Surrogate-model predictions

* zinc-blende Si0.5Ge0.5 (space group F-43m, no. 216), complex of Sb replacing Ge and vanadium replacing Ge, ordered alloy: ML-HSE pairing energy for Sb_Ge^+1 + vanadium_Ge^-1 ⇌ (Sb_Ge–vanadium_Ge)^0 (energy cost of separating the pair) 0.41 eV
* C-type Y2O3, P-Ta pair (PY–TaY): ML-predicted HSE pairing energy for P_Y^0 + Ta_Y^0 ⇌ (P_Y–Ta_Y)^0 (energy cost of separating the pair) 1.62 eV
* zircon-type ZrSiO4, V_O-mediated I_O diffusion, q = -1: ML-predicted r²SCAN migration barrier 4.16 eV
* hexagonal La2O3, Zr-H pair (Zr_La–H_i): ML-estimated HSE (remark: shallow levels aren't counted) transition level (+2/0) above Ev 3.33 eV
* ZnTe (zinc telluride), B interstitial migration, q = 0: ML-predicted r²SCAN migration barrier 0.69 eV
* monoclinic HfO2, Ni-S pair (NiHf–SO): estimated HSE pairing energy for Fermi level at the host's own trapped hole's level (energy cost of separating the pair) 1.63 eV
* diamond cubic Si (space group Fd-3m), Pt on Si's site next to interstitial Ni: estimated HSE (remark: shallow levels aren't counted) donor level (+1/0) above Ev 0.25 eV
* 4H-SiC, F-In pair (FSi–InSi): ML-predicted HSE pairing energy for F_Si^-1 + In_Si^-1 ⇌ (F_Si–In_Si)^-2 (energy cost of separating the pair) 0.48 eV
* α-quartz SiO2 (space group P3221), Ag on Si's site next to interstitial F: ML-predicted HSE pairing energy for neutral defects (energy cost of separating the pair) 1.71 eV
* rutile SnO2, I-Zn pair (IO–ZnSn): estimated HSE pairing energy for I_O^+2 + Zn_Sn^+1 ⇌ (I_O–Zn_Sn)^+3 (energy cost of separating the pair) 2.78 eV
* Al2O3 (space group C2/m), Ru migration by the interstitial mechanism, θ-phase, charge 0: surrogate HSE migration barrier 0.61 eV
* rhombohedral LaAlO3 (space group R-3c), Mo on La's site next to a vacancy of O: ML-estimated HSE pairing energy for Mo_La^+3 + V_O^+2 ⇌ (Mo_La–V_O)^+5 (energy cost of separating the pair) -0.3 eV
* beta-Si3N4, Ca-vacancy pair (CaSi–VN): ML-estimated HSE pairing energy for Ca_Si^-2 + V_N^+1 ⇌ (Ca_Si–V_N)^-1 (energy cost of separating the pair) 3.73 eV
* argutite (GeO2), C-Cu pair (C_O–Cu_i): ML-estimated HSE (remark: shallow levels aren't counted) transition level (+6/+5) above Ev 0.69 eV
* bixbyite In2O3 (space group Ia-3), Na on In's site next to Te on O's site: estimated HSE (remark: shallow levels aren't counted) transition level (+4/+2) above Ev 1.11 eV
* rock-salt TiC, V_Ti-mediated N_Ti diffusion: ML-predicted r²SCAN migration barrier 5.04 eV
* ceria (CeO2), Cl-H pair (Cl_O–H_i): surrogate HSE (remark: shallow levels aren't counted) transition level (+4/+2) above Ev 0.45 eV
* ZnO (zinc oxide), Ru interstitial migration, q = +1: estimated r²SCAN migration barrier 0.91 eV
* GaSb (gallium antimonide), P interstitial migration, q = -1: surrogate HSE migration barrier 0.85 eV
* InP (indium phosphide), Al-Ti pair (AlIn–TiIn): surrogate HSE (remark: shallow levels aren't counted) donor level (+1/0) below Ec 0.34 eV
* GaAs (gallium arsenide), C-In pair (CGa–InGa): surrogate HSE (remark: shallow levels aren't counted) transition level (+1/-1) below Ec 0.09 eV
* wurtzite BeO (space group P63mc), F on O's site next to interstitial vanadium (V, which isn't a vacancy): surrogate HSE (remark: shallow levels aren't counted) transition level (-2/-4) above Ev 9.29 eV
* GaP (gallium phosphide), Zn-Fe pair (Zn_Ga–Fe_i): ML-predicted HSE (remark: shallow levels aren't counted) donor level (+1/0) above Ev 0.01 eV
* molybdenite (MoS2) (space group P63/mmc, no. 194), C-Ca pair (CS–CaMo): ML-predicted HSE (remark: shallow levels aren't counted) donor level (+1/0) above Ev 0.15 eV
* m-ZrO2, Al-Fe pair (Al_Zr–Fe_i): ML-predicted HSE pairing energy for Al_Zr^0 + Fe_i^+3 ⇌ (Al_Zr–Fe_i)^+3 (energy cost of separating the pair) 1.17 eV
* Si2N2O (space group Cmc21, no. 36), As-H pair (As_O–H_i): estimated HSE pairing energy for As_O^0 + H_i^+1 ⇌ (As_O–H_i)^+1 (energy cost of separating the pair) 0.58 eV
* C (space group Fd-3m), In on C's site next to interstitial Cr: ML-predicted HSE pairing energy for neutral defects (energy cost of separating the pair) 4.9 eV
* zinc-blende ZnSe (space group F-43m), Li on Zn's site next to Si on Zn's site: ML-predicted HSE pairing energy for Li_Zn^-1 + Si_Zn^0 ⇌ (Li_Zn–Si_Zn)^-1 (energy cost of separating the pair) 0.2 eV
* cubic BAs (space group F-43m), P on As's site next to Y on B's site: ML-estimated HSE pairing energy for neutral defects (energy cost of separating the pair) 0.43 eV
* CdTe (cadmium telluride), In interstitial migration, q = +1: ML-predicted HSE migration barrier 0.87 eV
* tetragonal SrTiO3 (space group I4/mcm, no. 140), vacancy-Cl pair (V_Sr–Cl_i): ML-HSE pairing energy for V_Sr^-2 + Cl_i^+1 ⇌ (V_Sr–Cl_i)^-1 (energy cost of separating the pair) 1.09 eV
* beta-Ga2O3 (space group C2/m), As on O's site next to interstitial Ga: ML-predicted HSE pairing energy for Fermi energy at the conduction band edge (energy cost of separating the pair) 1.16 eV